# Values estimated by a neural network for real and hypothetical materials (not calculations)

ML-r²SCAN+rVV10 run on Ba2SrCl6 [Immm, no. 71] finished: electron effective mass m* = 0.8 m_e
ML-r²SCAN+rVV10 run on Li5PS4Cl2 [Amm2, no. 38] finished: electron effective mass m* = 1.0 m_e